These calculated values have been blurred a little, so none is exact

hexagonal GaN, Mg_Ga-Mn_Ga complex / approximate HSE06 / E(+1/0) − E_VBM 1.13 eV
baddeleyite-type HfO2, Ba_Hf substitutional defect as a nearest neighbour of Al substituting for Hf / approximate HSE06 (remark: the host may rearrange around Al_Hf–Ba_Hf(0); the host may rearrange around Al_Hf–Ba_Hf(-1)) / 0/-1 charge-state transition energy above the VBM 0.79 eV